Estimated by a model fitted to DFT

{"formula": "m-HfO₂", "case": "Fᵢ–As_O", "xc": "ML-predicted HSE06", "remark": "shallow levels aren't counted", "trap level E_t − E_v (2−/0) [eV]": 3.09}
{"formula": "cubic GaAs", "case": "Fᵢ–Ga_As", "xc": "ML-predicted HSE06", "binding energy (Ga_As[1+] + Fᵢ[1−] → (Ga_As–Fᵢ)[0], isolated defects minus complex) [eV]": 0.99}
{"formula": "TaN", "sg": "P-6m2", "case": "B migration by the vacancy mechanism, WC-type, on Ta's site, paired with a vacancy of Ta", "xc": "surrogate r2SCAN", "migration barrier [eV]": 3.16}
{"formula": "cubic CdTe", "case": "Br_Te–B_Cd", "xc": "estimated HSE06", "binding energy (B_Cd[1+] + Br_Te[1+] + 2 e⁻ → (B_Cd–Br_Te)[0], isolated defects minus complex) [eV]": 0.03}
{"formula": "ordered Hf₀.₅Zr₀.₅O₂", "sg": "#7", "case": "Mn_Hf–Fe_Zr, an ordered alloy", "xc": "ML-HSE06", "binding energy (Fe_Zr[0] + Mn_Hf[0] → (Fe_Zr–Mn_Hf)[0], isolated defects minus complex) [eV]": 0.26}
{"formula": "wurtzite GaN", "sg": "P63mc", "case": "C on N's site next to Ca on Ga's site", "xc": "surrogate HSE06", "binding energy (Fermi level in the middle of the gap, isolated defects minus complex) [eV]": -0.4}
{"formula": "monoclinic Ga₂O₃", "case": "Feᵢ–Ge_Ga", "xc": "estimated HSE06", "binding energy (Fermi level at the host's own trapped hole's level, isolated defects minus complex) [eV]": -0.81}
{"formula": "GaSb-I", "case": "Cuᵢ–Hf_Ga", "xc": "surrogate HSE06", "binding energy (neutral defects, isolated defects minus complex) [eV]": 0.08}